Machine-learning estimates, not calculations

crystal, theory, remark, work of separation [J/m²]
Fm-3m Co2FeAl(110) on Pbca PdS2(001), surrogate r2SCAN+rVV10, this method failed a lab check: work of separation, 1.61
tetragonal AlGaAs2(100) [zincblende (110)] with a cubic YNi2(110) overlayer, surrogate r2SCAN+rVV10, this method failed a lab check: work of separation, 2.54
Pnnm RuSb2(110) on Pnma CaSnO3(001), surrogate r2SCAN+rVV10, -, 0.84
tetragonal SnO2(100) with a cubic PdGa(100) overlayer, surrogate r2SCAN+rVV10, this method failed a lab check: work of separation, 1.33